{"compound": "body-centered cubic Rb", "system": "Se at infinite dilution", "method": "ML-r2SCAN", "solution energy referenced to the solute's elemental chemical potential [eV]": -1.34}